{"compound": "glassy As0.22Te0.63Se0.15", "method": "ML-HSE06", "remark": "a learned potential made the glass", "predicted Eg excluding tail states [eV]": 1.3}
{"compound": "amorphous Si68Al32 oxynitride with 35% N", "method": "ML-r²SCAN", "remark": "a learned potential made the glass", "predicted bandgap energy with band tails included [eV]": 3.7}
{"compound": "amorphous Si77La23 oxynitride with 11% N", "method": "ML-r²SCAN", "remark": "a learned potential made the glass", "predicted bandgap energy with band tails included [eV]": 3.8}
{"compound": "glassy SiTaSrOxNy (Si:Ta:Sr = 72:17:11, O:N = 66:34)", "method": "ML-r²SCAN", "remark": "a learned potential made the glass", "predicted bandgap energy with band tails included [eV]": 2.6}
{"compound": "glassy SiMgYOxNy (Si:Mg:Y = 71:21:8, O:N = 65:35)", "method": "ML-HSE06", "remark": "a learned potential made the glass", "predicted bandgap energy with band tails included [eV]": 4.5}
{"compound": "glassy Si0.54Ta0.46O2.23", "method": "ML-HSE06", "remark": "a learned potential made the glass", "predicted bandgap energy with band tails included [eV]": 5.1}
{"compound": "amorphous Ga14Se77Te9", "method": "ML-HSE06", "remark": "a learned potential made the glass", "predicted Eg excluding tail states [eV]": 1.7}
{"compound": "amorphous Si38As9Te49S4", "method": "ML-HSE06", "remark": "a learned potential made the glass", "predicted Eg excluding tail states [eV]": 1.8}
{"compound": "non-crystalline aluminum silicon titanium oxide (Si/(Al+Si+Ti) = 0.18, Ti/(Al+Si+Ti) = 0.04)", "method": "ML-r²SCAN", "remark": "a learned potential made the glass", "predicted bandgap energy with band tails included [eV]": 3.3}
{"compound": "glassy Mg0.38Si0.32Sc0.3O1.47", "method": "ML-r²SCAN", "remark": "a learned potential made the glass", "predicted bandgap energy with band tails included [eV]": 4.2}
{"compound": "glassy Ta0.48Si0.28Ti0.13Y0.11O2.185", "method": "ML-HSE06", "remark": "a learned potential made the glass", "predicted bandgap energy with band tails included [eV]": 4.6}
{"compound": "glassy Si0.65Sc0.23Ti0.12O1.885", "method": "ML-r²SCAN", "remark": "a learned potential made the glass", "predicted bandgap energy with band tails included [eV]": 3.4}